Neural-network predictions for materials that may not exist:

monoclinic NbSe3(001) contact to orthorhombic Bi2S3(100) by ML-r2SCAN+rVV10 with HSE06 band edges (remark: this method failed a lab check) => n-type Schottky barrier 0.31 eV